These notes report only estimates from a machine-learned model of what the named methods would give, not calculations or measurements. Some random noise has been added.

Estimated r2SCAN+rVV10 puts the work of adhesion (energy per area to part the interface into relaxed surfaces, leaving the impurity where the energy is lower) for an overlayer of Fe(110) on Zr-terminated aluminium diboride-type ZrB2(0001) with fluorine impurities at 3.8e14 cm⁻² at the buried interface (remark: this method has passed no lab check, and failed one on pairs that react) at about 2.41 J m⁻².
According to estimated DFT-r2SCAN, the film-substrate work of separation (including relaxation, with the impurity remaining on the surface where it is more stable) for Ag(001)/rutile-type MgF2(110) with boron at 0.58 monolayer coverage between film and substrate (remark: not checked against measurements) equals about 0.18 J m⁻².
The interfacial work of separation (both surfaces relaxed, impurity retained by the one that binds it more strongly) for Pd(111) in contact with rutile-type RuO2(110) across an interface containing phosphorus at a dose of 2.6e14 cm^-2 (remark: this method has passed no lab check, and failed one on pairs that react), according to estimated r2SCAN+rVV10, is 1.72 J m⁻².
With the estimated DFT-r2SCAN functional, the work of separation for the Ce(001)-on-anti-CdI2-type Ta2C(01-11) interface carrying 8.6 hydrogen atoms per square nanometre (remark: not checked against measurements) works out to 2.43 J m⁻².
For the Bi(0001)/B-terminated aluminium diboride-type HfB2(0001) junction incorporating 1.0e15 phosphorus atoms per square centimetre (remark: this method has passed no lab check, and failed one on pairs that react), we find the estimated r2SCAN+rVV10 relaxed interfacial work of separation to be about 0.74 J m⁻².
Method: estimated DFT-r2SCAN; property: work of separation (relaxed, with the impurity staying on whichever surface gives the lower energy); structure: FeSi-type CoSi(001) coated with TiN(001), with 5.2 atoms of aluminum per square nanometre at the boundary (remark: not checked against measurements); value: 1.0 J m⁻².
For reference, the estimated DFT-r2SCAN relaxed film-substrate work of separation for W(110) deposited over sulfur at 0.22 monolayer coverage on Hf-terminated orthorhombic perovskite-type SrHfO3(101) (remark: not checked against measurements) is 0.3 J m⁻².
